Calculated results with some random noise added

[approximate DFT-HSE06] monoclinic HfO2 in P21/c, W on Hf's site next to a vacancy of O: pair binding energy (positive if bound) for W(Hf)[0] + V(O)[0] ⇌ (W(Hf)–V(O))[0] = 0.7 eV
[approximate DFT-HSE06] 4H-SiC, Ti(Si)-V(C) pair: pair binding energy (positive if bound) for p-type limit, EF = Ev = 0.47 eV
[approximate DFT-HSE06] α-Al2O3 in R-3c, C on Al's site next to Cl on O's site (remark: C_Al–Cl_O can rearrange into a lower defect): pair binding energy (positive if bound) for C(Al)[0] + Cl(O)[+] ⇌ (C(Al)–Cl(O))[+] = 1.47 eV